Surrogate-model predictions

According to surrogate r²SCAN+rVV10, P21/m NbSe3(001) on P6222 TaGe2(10-10) has an ideal work of separation (W<sub>sep</sub>) of 1.62 J m⁻². At the surrogate r²SCAN+rVV10 level, the Os(0001)/TaSi<sub>2</sub>(11−21) interface (remark: this method has passed no lab check, and failed one on pairs that react) shows a separation work of 5.09 J m⁻². At the surrogate r²SCAN+rVV10 level, tetragonal MoSi<sub>2</sub>(101) grown on face-centered cubic Pt(110) shows an ideal work of separation (W<sub>sep</sub>) of 4.67 J m⁻². At the surrogate r²SCAN+rVV10 level, hexagonal MoP(0001) grown on CaF2-type NiSi<sub>2</sub>(111) shows an ideal work of separation (W<sub>sep</sub>) of 4.3 J m⁻². According to surrogate r²SCAN+rVV10, Pnna GeAsSe(001) on P63mc CuI(11-20) has an ideal work of separation (W<sub>sep</sub>) of 0.19 J m⁻². According to surrogate r²SCAN+rVV10, hexagonal Tm(0001) grown on trigonal MgI<sub>2</sub>(0001) (remark: this method failed a lab check: work of separation) has an ideal work of separation (W<sub>sep</sub>) of 0.55 J m⁻². At the surrogate r²SCAN+rVV10 level, cubic Fe(110) grown on tetragonal TiGa<sub>3</sub>(101) shows an ideal work of separation (W<sub>sep</sub>) of 3.84 J m⁻². At the surrogate r²SCAN+rVV10 level, hexagonal Cr<sub>2</sub>AlC(0001) grown on pyrite-type PdAs<sub>2</sub>(111) shows an ideal work of separation (W<sub>sep</sub>) of 3.63 J m⁻². According to surrogate r²SCAN+rVV10, rhombohedral GeTe(11-20) grown on body-centered cubic Ag<sub>3</sub>PO<sub>4</sub>(110) has an ideal work of separation (W<sub>sep</sub>) of 0.88 J m⁻². At the surrogate r²SCAN+rVV10 level, CsCl-type VTc(100) grown on tetragonal Ta<sub>2</sub>Ni(101) shows an ideal work of separation (W<sub>sep</sub>) of 5.69 J m⁻². According to surrogate r²SCAN+rVV10, tetragonal CuMnAs(100) grown on B1 NdTe(100) has an ideal work of separation (W<sub>sep</sub>) of 1.31 J m⁻². According to surrogate r²SCAN+rVV10, the Ce(001)/baddeleyite-type ZrO<sub>2</sub>(111) interface (remark: this method failed a lab check: a work of adhesion's change between two substrates) has a separation work of 1.81 J m⁻². According to surrogate r²SCAN+rVV10, Pmmn CuTe(001) on P42/mnm TaO2(100) has an ideal work of separation (W<sub>sep</sub>) of 0.31 J m⁻². According to surrogate r²SCAN+rVV10, CsCl-type TiRe(111) grown on tetragonal RbAgO(110) (remark: this method failed a lab check: work of separation) has an ideal work of separation (W<sub>sep</sub>) of 1.86 J m⁻². At the surrogate r²SCAN+rVV10 level, tetragonal NbPd<sub>3</sub>(112) grown on rhombohedral ZnSnF<sub>6</sub>(01-12) (remark: this method failed a lab check: work of separation) shows an ideal work of separation (W<sub>sep</sub>) of 1.04 J m⁻². According to surrogate r²SCAN+rVV10, tetragonal BaMoO<sub>4</sub>(001) grown on B1 LiF(100) has an ideal work of separation (W<sub>sep</sub>) of 0.46 J m⁻². At the surrogate r²SCAN+rVV10 level, I4/mmm TaNi2(112) on Pm-3m FeRh(100) shows an ideal work of separation (W<sub>sep</sub>) of 4.13 J m⁻². According to surrogate r²SCAN+rVV10, I4/mmm Sr4As2O(001) on Fm-3m SrS(100) has an ideal work of separation (W<sub>sep</sub>) of 0.45 J m⁻². At the surrogate r²SCAN+rVV10 level, hexagonal MoTe<sub>2</sub>(0001) grown on tetragonal ZnF<sub>2</sub>(110) shows an ideal work of separation (W<sub>sep</sub>) of 0.29 J m⁻². According to surrogate r²SCAN+rVV10, the Al(001)/AlF<sub>3</sub>(10−10) interface (remark: this method failed a lab check: a work of adhesion's change between two substrates) has a separation work of 0.27 J m⁻². According to surrogate r²SCAN+rVV10, orthorhombic Sr<sub>2</sub>Nb<sub>2</sub>O<sub>7</sub>(010) grown on orthorhombic Sb<sub>2</sub>S<sub>3</sub>(100) has an ideal work of separation (W<sub>sep</sub>) of 0.29 J m⁻². At the surrogate r²SCAN+rVV10 level, cubic Sc<sub>3</sub>InN(100) grown on cubic Ge(100) (remark: this method failed a lab check: work of separation) shows an ideal work of separation (W<sub>sep</sub>) of 2.22 J m⁻². According to surrogate r²SCAN+rVV10, Pm-3m HfRu(110) on P63/mmc Ti2InN(0001) has an ideal work of separation (W<sub>sep</sub>) of 4.85 J m⁻². At the surrogate r²SCAN+rVV10 level, orthorhombic Cu<sub>3</sub>Ge(001) grown on hexagonal ZnO(0001)B (remark: this method failed a lab check: work of separation) shows an ideal work of separation (W<sub>sep</sub>) of 1.48 J m⁻².